Estimated by a model fitted to DFT

compound  method  remark  W_sep [J/m^2]
Pm-3m CoGa(110) on P6/mmm TiB2(10-12)  ML-predicted r2SCAN+rVV10  -  3.43
tetragonal K2MgH4(001) covered by cubic VFeSb(110)  ML-predicted r2SCAN+rVV10  -  0.8
Cc Cu2SiS3(010) on R-3m NaInSe2(10-11)  ML-predicted r2SCAN+rVV10  -  0.34
orthorhombic Ni2Si(001) covered by hexagonal BaAg5(10-10)  ML-predicted r2SCAN+rVV10  -  2.16
trigonal Sm2O2S(0001) covered by trigonal SiO2(01-11)  ML-predicted r2SCAN+rVV10  -  2.33
cubic Al(111) covered by orthorhombic SrSn(010)  ML-predicted r2SCAN+rVV10  -  0.95
orthorhombic CrB(111) covered by tetragonal TiAl(001)  ML-predicted r2SCAN+rVV10  -  4.92
Pmmn Cu3Al(100) on Fm-3m La(100)  ML-predicted r2SCAN+rVV10  -  2.47
tetragonal TlInTe2(110) covered by orthorhombic Nb2B3(010)  ML-predicted r2SCAN+rVV10  this method failed a lab check: work of separation  2.23
cubic ScRh3(110) covered by cubic VIr3(111)  ML-predicted r2SCAN+rVV10  -  4.52
InSe(0001) [P-6m2] covered by hexagonal Pd2Ge(10-10)  ML-predicted r2SCAN+rVV10  this method failed a lab check: work of separation  0.77
rhombohedral InF3(10-14) covered by tetragonal Ba2HfS4(001)  ML-predicted r2SCAN+rVV10  -  1.35
hexagonal CuI(10-10) covered by cubic Ag(100)  ML-predicted r2SCAN+rVV10  this method failed a lab check: work of separation  0.87
I4/mcm V5Si3(110) on I-42d ZnSnP2(110)  ML-predicted r2SCAN+rVV10  this method failed a lab check: work of separation  3.1
hexagonal GaS(0001) covered by hexagonal Ti2GaC(0001)  ML-predicted r2SCAN+rVV10  this method failed a lab check: work of separation  1.93
rhombohedral Sr3P2O8(0001) covered by tetragonal SrTiN2(001)  ML-predicted r2SCAN+rVV10  -  0.71